Estimated by a model fitted to DFT

At the ML-r2SCAN+rVV10 level, the rutile IrO2(100)/orthorhombic ScGe(111) interface shows an interfacial work of separation of 4.16 J/m2. At the ML-r2SCAN+rVV10 level, P63/mmc Lu(0001) on Fd-3m YIr2(111) shows an interfacial work of separation of 3.93 J/m2.